Estimated by a model fitted to DFT

ML-predicted r2SCAN+rVV10 run on YRh2 (110) (Fd-3m) on a magnesium scandium sulfide (110) (Fd-3m) substrate (remark: this method failed a lab check: work of separation) finished: work of separation = 2.2 J/m²
ML-predicted r2SCAN+rVV10 run on Cmcm ZrSi(111) on Im-3m W(110) finished: work of separation = 4.28 J/m²
ML-predicted r2SCAN+rVV10 run on strontium pyroniobate (010) (Cmc21) on a BaMg2As2 (0001) (P-3m1) substrate finished: work of separation = 0.99 J/m²
ML-predicted r2SCAN+rVV10 run on dysprosium (0001) (P63/mmc) on a molybdenum monocarbide (10-11) (P-6m2) substrate finished: work of separation = 3.52 J/m²
ML-predicted r2SCAN+rVV10 run on tungsten (110) coating on diniobium carbide (01−12) (anti-CdI2 type) (remark: this method has passed no lab check, and failed one on pairs that react) finished: work of separation = 4.2 J/m²
ML-predicted r2SCAN+rVV10 run on PdCoO2 (0001) (R-3m) on a hafnium (0001) (P63/mmc) substrate finished: work of separation = 6.2 J/m²
ML-predicted r2SCAN+rVV10 run on Ti4O5 (001) (I4/m) on a barium nickelate (11-20) (P63/mmc) substrate (remark: this method failed a lab check: work of separation) finished: work of separation = 2.73 J/m²
ML-predicted r2SCAN+rVV10 run on Fm-3m ZrN(100) on Cmcm TiSi2(001) finished: work of separation = 1.96 J/m²